A machine-learned model estimated all of the following values to approximate the stated functional; they are not calculations or measurements. Some random noise has been added.

In this work, the association energy (energy released on pairing, with all species neutral) for the first-neighbour pair formed by Ni at an interstitial site and the C interstitial in CeO2 (Fm-3m) at the ML-estimated HSE06 level is about 3.0 eV.
In the case of In on the Be sublattice in the first coordination shell of H at an interstitial site in wurtzite BeO, the binding energy (drop in energy from two distant neutral defects to one neutral pair) from ML-estimated HSE06 is 0.9 eV.
For a system consisting of the Sb-on-S substitution next to the S vacancy in ZnS (F-43m), the ML-estimated HSE06 pair binding strength (energy by which the neutral pair lies below its separate neutral constituents) is 2.7 eV.
Modelling Sc2O3 (Ia-3) containing Sb substituting for O and an empty O lattice site as nearest neighbours with ML-estimated HSE06, one finds that the neutral-pair binding energy (positive when the pair is more stable than its separate neutral parts) is 3.4 eV.
The complex binding energy (sum of the two neutral formation energies minus that of the neutral pair) that ML-estimated HSE06 assigns to a complex of W substituting for Mo and one Te atom in place of a host Se atom at nearest-neighbour separation in monolayer MoSe2 is 0.3 eV.
The ML-estimated HSE06 value of the binding energy (energy released when two neutral defects form a neutral pair) for interstitial W and S on the O sublattice on neighbouring sites in rutile GeO2 is about 0.26 eV.
